Estimates from a network trained on simulations for materials that may not exist (not calculations).

formula & symmetry & method & unscreened plasma energy of free electrons [eV] \\
\hline
Ac1 Ca4 Cu1 Pt2 Zn2 & Amm2 & ML-r2SCAN+rVV10 & 3.41 \\
Ga6 Sr1 Y2 & P6/mmm & ML-DFT-r2SCAN & 3.90 \\
Au1 Hf2 Zn1 & R-3m & ML-DFT-r2SCAN & 4.45 \\
Fe1 Ir1 Ni1 Ta1 & Pmmm & ML-DFT-r2SCAN & 4.23 \\
Ag1 Co5 La4 Sc7 & R3m & ML-DFT-r2SCAN & 2.00 \\
Mo1 Pd1 Si6 & I4/mmm & ML-DFT-r2SCAN & 3.72 \\
ZnInGaSi & F-43m & ML-DFT-r2SCAN & 9.10 \\
Ba3 Cr6 Ge2 Pt3 Si1 & C2/m & ML-DFT-r2SCAN & 2.00 \\
La6Y2Mg6Al3Ir3 & C222 & ML-DFT-r2SCAN & 2.21 \\
La1 Nb1 Si3 & P6$_3$/mmc & ML-DFT-r2SCAN & 3.22 \\
La4Ga3Si2Sn3 & R-3m & ML-DFT-r2SCAN & 3.18 \\
Dy1 Ru3 Sc2 & P6/mmm & ML-DFT-r2SCAN & 4.28 \\
Ti4CuC2Bi & P-6m2 & ML-DFT-r2SCAN & 3.48 \\
Fe1 Si1 Zn3 Zr3 & P-62m & ML-DFT-r2SCAN & 2.06 \\
ordered HfTe$_{1.5}$S$_{1.5}$ & Pm & ML-r2SCAN+rVV10 & 2.08 \\
Bi1 Cu6 Sb6 Ti2 Y3 & R3 & ML-DFT-r2SCAN & 1.75 \\
As1 Cu4 In2 Sc1 & P4/mmm & ML-DFT-r2SCAN & 4.74 \\
Ga1 Nb2 Ni1 & F-43m & ML-DFT-r2SCAN & 3.54 \\
BaPdBi2 & Cmcm & ML-r2SCAN+rVV10 & 3.74 \\
Ru6 Ta1 Y5 & Immm & ML-DFT-r2SCAN & 5.53 \\
Gd2 Zn1 & Pnma & ML-DFT-r2SCAN & 1.93 \\
Ga4 Ho1 Ni1 & Cmcm & ML-DFT-r2SCAN & 4.80 \\
Os5 Sc2 Si2 Sn1 & P4/mbm & ML-DFT-r2SCAN & 3.19 \\
Ge1 Mo1 & Immm & ML-DFT-r2SCAN & 3.31 \\